Surrogate-model predictions

According to ML-HSE06, Br substituting for O and substitutional C on the O site side by side in monoclinic HfO2 (remark: shallow levels aren't counted) has a transition level above valence band (+3/+2) of 2.58 eV.